formula & space group & system & method & remark & result \\
\hline
orthorhombic CsRbBa3IrTa3O13 & No. 38 & - & ML-r2SCAN+rVV10 & - & bulk modulus K 118 GPa \\
amorphous titanium tellurium oxide (Ti0.72Te0.28O2) & - & - & ML-r2SCAN with HSE06's shift & a learned potential made the glass; this method failed a lab check & estimated optical band gap Eg from the Tauc plot 3.70 eV \\
Ni4B3/BAs(001) interface & - & - & ML-r2SCAN with HSE06 band edges & this method failed a lab check & ΦBn 1.32 eV \\
tetragonal YAsO4 & No. 88 & Al-on-As substitution (Al_As), at the allowed chemical potentials that minimize its formation energy & ML-r2SCAN with HSE06 band edges & further charges may be stable & defect formation energy with EF halfway between the VBM and CBM 0.85 eV \\
cubic VSeS & No. 216 & - & ML-r2SCAN & - & elastic shear modulus 28.3 GPa \\
orthorhombic K2Rb4Sr3Br12 & No. 18 & - & ML-r2SCAN+rVV10 & - & effective mass of electrons 0.40 m0 \\
(02-21) rhombohedral ordered GeTe0.25Se0.75 surface & No. 160 & from the bulk band edges & ML-r2SCAN+rVV10 & - & ionization potential (IP) 4.48 eV \\
La3YMg4O10 & Cmce & - & ML-HSE06 & - & static dielectric constant ε0 28.7 \\
Cs4Ga2S5 & P-1 & - & ML-r2SCAN+rVV10 & - & ΔHf -1.32 eV/atom \\
triclinic K7Ba6TcTe4C4O14 & No. 2 & - & ML-r2SCAN & without LO-TO splitting & maximum zone-center phonon frequency (no LO-TO splitting) 1968 cm⁻¹ \\
MgHfN2 & P3m1 & - & ML-r2SCAN & - & ε∞ (r2SCAN) 6.28 \\
rhombohedral B4N & No. 166 & neutral B monovacancy (V_B), B-rich & ML-r2SCAN & - & formation energy 3.63 eV \\
cubic Na4Al3Hf3O12F & No. 218 & - & ML-r2SCAN & without LO-TO splitting & maximum zone-center phonon frequency (no LO-TO splitting) 929 cm⁻¹ \\
2L-Ni2BiTe2 & - & - & ML-r2SCAN+rVV10 & this method failed a lab check & work of separation 0.443 J/m^2 \\
orthorhombic MgInBr3 & No. 62 & - & ML-r2SCAN and r2SCAN+rVV10 & - & clamped-ion dielectric permittivity ε(∞) 4.56 \\
monoclinic V(AsO3)(O2) & No. 9 & - & ML-r2SCAN & without LO-TO splitting & maximum zone-center phonon frequency (no LO-TO splitting) 1037 cm⁻¹ \\
HfO2(001) (Pbca)/MgV2O6(10-1) junction & - & - & ML-r2SCAN+rVV10 with HSE06 band edges & - & ΔEv (HfO2 relative to MgV2O6) 0.01 eV \\
triclinic MgPdF6 & No. 2 & 300 K & ML-r2SCAN & - & κ_lat without phonon-isotope scattering 8.3 W m⁻¹ K⁻¹ \\
orthorhombic Ba2Y(CO3)2F3 & No. 60 & F monovacancy (V_F) & ML-HSE06 & further charges may be stable & (0/-) defect level above the top of the valence band 6.19 eV \\
orthorhombic K2PdNiO4 & No. 38 & - & ML-r2SCAN & - & hole eff. mass 3.6 m0 \\
Hf2Al3Sn & Pmm2 & (100) surface & ML-r2SCAN & - & surface energy 1.33 J/m^2 \\
Ag & Fm-3m & dilute Cr solute & ML-r2SCAN & - & heat of solution with respect to the pure elemental solute 0.70 eV \\
orthorhombic KNb3O6(SO3)2 & No. 57 & - & ML-r2SCAN & - & hole eff. mass 5.4 m0 \\
Co(0001) on MoN-terminated MoN(11−20) & - & - & ML-r2SCAN+rVV10 & this method failed a lab check & work of separation 3.61 J/m^2 \\